Estimates for ideal, clean interfaces

Compound, Functional, Remark, Work of separation [J/m²]
P42/mnm CoGa3(111) on Pnma LaAsTe(001), surrogate r2SCAN+rVV10, this method failed a lab check: work of separation, 1.34
Pnma GeSe(001) on C2/m Zn2V2O7(021), surrogate r2SCAN+rVV10, -, 0.37
NiMnSb (111) grown on BaTiF₆ (112̄0), surrogate r2SCAN+rVV10, this method failed a lab check: work of separation, 0.97
Cs (110) grown on LuIr₂ (110), surrogate r2SCAN+rVV10, -, 1.16
TiGe₂ (010) grown on InAs (100), surrogate r2SCAN+rVV10, this method failed a lab check: work of separation, 1.56
Ca (111) grown on Ba₃V₂O₈ (0001), surrogate r2SCAN+rVV10, this method failed a lab check: work of separation, 0.71
AlAs (100) grown on BiOCl (001), surrogate r2SCAN+rVV10, -, 0.66
R-3m NaHoS2(0001) on I41/a SrMoO4(101), surrogate r2SCAN+rVV10, -, 0.83